Mo3Ir on amorphous ZrO2; ML-DFT (r2SCAN) (remark: a learned potential made the glass; this method failed a lab check); effective work function: 4.13 eV
amorphous HfSiO4 with an AlHf metal gate; ML-DFT (r2SCAN) (remark: a learned potential made the glass; this method failed a lab check); effective work function: 3.93 eV
largely disordered LuNb on amorphous SiO2; ML-DFT (r2SCAN) (remark: a learned potential made the glass; this method failed a lab check); effective work function: 3.28 eV
amorphous ZrO2 with a crystalline AuPt metal gate; ML-DFT (r2SCAN) (remark: a learned potential made the glass; this method failed a lab check); effective work function: 5.17 eV
crystalline Y3SnN4 on amorphous Al2O3 with 4.5 O/nm² between them; ML-DFT (r2SCAN) (remark: a learned potential made the glass; this method failed a lab check); effective work function: 4.13 eV
amorphous SiO2 with a Ni3Ta metal gate; ML-DFT (r2SCAN) (remark: a learned potential made the glass; this method failed a lab check); effective work function: 4.27 eV
amorphous SiO2 with an AgTa metal gate; ML-DFT (r2SCAN) (remark: a learned potential made the glass; this method failed a lab check); effective work function: 3.86 eV
W3Ag on amorphous ZrO2; ML-DFT (r2SCAN) (remark: a learned potential made the glass; this method failed a lab check); effective work function: 4.01 eV
amorphous HfO2 with a NbTa metal gate; ML-DFT (r2SCAN) (remark: a learned potential made the glass; this method failed a lab check); effective work function: 3.74 eV
amorphous SiO2 with an IrV metal gate; ML-DFT (r2SCAN) (remark: a learned potential made the glass; this method failed a lab check); effective work function: 4.29 eV
crystalline WZrC2 on amorphous Al2O3; ML-DFT (r2SCAN) (remark: a learned potential made the glass; this method failed a lab check); effective work function: 3.86 eV
amorphous ZrO2 with a crystalline SiNbN2 metal gate; ML-DFT (r2SCAN) (remark: a learned potential made the glass; this method failed a lab check); effective work function: 3.87 eV
amorphous HfSiO4 with a crystalline HfMoC2 metal gate; ML-DFT (r2SCAN) (remark: a learned potential made the glass; this method failed a lab check); effective work function: 4.36 eV
NbRe on amorphous ZrO2 with 4.5 O/nm² between them; ML-DFT (r2SCAN) (remark: a learned potential made the glass; this method failed a lab check); effective work function: 4.08 eV
CdPt on amorphous HfSiO4; ML-DFT (r2SCAN) (remark: a learned potential made the glass; this method failed a lab check); effective work function: 4.38 eV
amorphous Al2O3 with an InNb metal gate; ML-DFT (r2SCAN) (remark: a learned potential made the glass; this method failed a lab check); effective work function: 4.13 eV
amorphous Al2O3 with a crystalline NiC metal gate; ML-DFT (r2SCAN) (remark: a learned potential made the glass; this method failed a lab check); effective work function: 4.43 eV
amorphous ZrO2 with a Sn3Mg metal gate; ML-DFT (r2SCAN) (remark: a learned potential made the glass; this method failed a lab check); effective work function: 3.77 eV
amorphous HfSiO4 with a crystalline NbN metal gate; ML-DFT (r2SCAN) (remark: a learned potential made the glass; this method failed a lab check); effective work function: 3.91 eV
amorphous ZrO2 with an AuBi metal gate; ML-DFT (r2SCAN) (remark: a learned potential made the glass; this method failed a lab check); effective work function: 4.32 eV
amorphous HfO2 with an IrTc metal gate, interfacial oxygen 2 nm⁻²; ML-DFT (r2SCAN) (remark: a learned potential made the glass; this method failed a lab check); effective work function: 4.65 eV
amorphous Al2O3 with a Ba3Pd metal gate; ML-DFT (r2SCAN) (remark: a learned potential made the glass; this method failed a lab check); effective work function: 3.24 eV
amorphous HfO2 with a crystalline NbAlC2 metal gate; ML-DFT (r2SCAN) (remark: a learned potential made the glass; this method failed a lab check); effective work function: 3.66 eV
amorphous Al2O3 with an AlNb metal gate, interfacial oxygen 2 nm⁻²; ML-DFT (r2SCAN) (remark: a learned potential made the glass; this method failed a lab check); effective work function: 3.96 eV